# Neural-network predictions for real and hypothetical materials

With ML-HSE06, we obtain for Cd4SiSe6 [Pc] an estimated bandgap of 1.99 eV. Calculations on Na4Bi3 [Immm] with ML-HSE06 yield an estimated bandgap of 0.00 eV. With ML-HSE06, we obtain for LaHP2O7·3H2O [Aea2] an estimated bandgap of 7.53 eV. With ML-HSE06, we obtain for Lu2I2Cl [C2/m] an estimated bandgap of 1.04 eV. With ML-HSE06, we obtain for HfRu3C [Pm-3m] an estimated bandgap of 0.00 eV. Calculations on MnGe2O5 [Pnma] with ML-HSE06 yield an estimated bandgap of 2.87 eV. With ML-DD-RSH-CAM with spin-orbit coupling, we obtain for SrLaAlTiO6 [R3] an estimated bandgap of 5.67 eV. Calculations on Ba5Nb3VO13 [Imma] with ML-HSE06 yield an estimated bandgap of 0.00 eV. Calculations on KHg3Te2 [C2/m] with ML-HSE06 yield an estimated bandgap of 0.51 eV. With ML-HSE06, we obtain for Na(O2)F [Cmc2_1] an estimated bandgap of 3.33 eV. Calculations on CsPbBi [Pnma] with ML-HSE06 yield an estimated bandgap of 1.25 eV. Calculations on Ti2Si3Sn15O40 [Pmc2_1] with ML-HSE06 yield an estimated bandgap of 3.39 eV. Calculations on RbNaZn3O4 [Cm] with ML-DD-r²SCANH with spin-orbit coupling yield an estimated bandgap of 4.23 eV. Calculations on YLa2AlS6 [R3] with ML-HSE06 yield an estimated bandgap of 3.06 eV. Calculations on Ca6Ga7O16 [I-43d] with ML-HSE06 yield an estimated bandgap of 0.00 eV. With ML-HSE06, we obtain for CrBi17SeO27 [I4/m] an estimated bandgap of 1.89 eV. Calculations on NaAg2AlH6 [R3] with ML-HSE06 yield an estimated bandgap of 2.77 eV. Calculations on K2MgSe2 [Ibam] with ML-HSE06 yield an estimated bandgap of 3.36 eV. Calculations on Sr2SnSe3 [P2_1] with ML-HSE06 yield an estimated bandgap of 1.79 eV. Calculations on MnTa2NbS8 [Pmm2] with ML-HSE06 yield an estimated bandgap of 0.00 eV. With ML-HSE06, we obtain for Y8BSe4S3 [R-3m] an estimated bandgap of 0.00 eV. With ML-HSE06, we obtain for AcAgO2 [R-3m] an estimated bandgap of 3.82 eV. With ML-HSE06, we obtain for Sr4Sc6O12(O2) [R3m] an estimated bandgap of 0.98 eV. Calculations on Cd7Ga8SnP8S8 [P1] with ML-DD-r²SCANH with spin-orbit coupling yield an estimated bandgap of 1.50 eV.